Machine-learning estimates, not calculations

Ta₃B₂(100)/TiIr₃(110) by estimated r2SCAN+rVV10 => ideal work of separation (W_sep) 6.18 J/m2
P6/mmm ScB2(0001) on Pm-3m FeNi3(111) by estimated r2SCAN+rVV10 => ideal work of separation (W_sep) 5.33 J/m2
Cr₅B₃(101)/Nb₂C(100) by estimated r2SCAN+rVV10 => ideal work of separation (W_sep) 5.29 J/m2
Mg₂PN₃(100)/LiO(0001) by estimated r2SCAN+rVV10 => ideal work of separation (W_sep) 1.23 J/m2
Ag(111)/IrF₃(10-14) by estimated r2SCAN+rVV10 (remark: this method failed a lab check: work of separation) => ideal work of separation (W_sep) 1.84 J/m2
YCrO₃(001)/LaTaO₄(001) by estimated r2SCAN+rVV10 => ideal work of separation (W_sep) 1.97 J/m2
Fd-3m HfMo2(111) on I-42m V3S(101) by estimated r2SCAN+rVV10 => ideal work of separation (W_sep) 4.64 J/m2
Pd₄Se(100)/Pt(111) by estimated r2SCAN+rVV10 => ideal work of separation (W_sep) 3.45 J/m2
MgAl₂O₄(110)/BaMgF₄(010) by estimated r2SCAN+rVV10 => ideal work of separation (W_sep) 1 J/m2
RbPrSe₂(0001)/CaCd₂P₂(0001) by estimated r2SCAN+rVV10 => ideal work of separation (W_sep) 0.4 J/m2
Ba₂PCl(01-12)/AlP(111)B by estimated r2SCAN+rVV10 => ideal work of separation (W_sep) 0.53 J/m2
Cu₆Sn₅(100)/CuAu₃(100) by estimated r2SCAN+rVV10 => ideal work of separation (W_sep) 2.37 J/m2
Os(10-11)/PdF₄(010) by estimated r2SCAN+rVV10 (remark: this method failed a lab check: work of separation) => ideal work of separation (W_sep) 4.26 J/m2
interface between RuAl(110) and LiTaO₃(10−10) by estimated r2SCAN+rVV10 (remark: this method failed a lab check: a work of adhesion's change between two substrates) => separation work 1.41 J/m2
Fm-3m Al(111) on P6422 TaSi2(0001) by estimated r2SCAN+rVV10 => ideal work of separation (W_sep) 3.25 J/m2
Pnma NiSi(011) on Pm-3m CoAl(100) by estimated r2SCAN+rVV10 => ideal work of separation (W_sep) 5.04 J/m2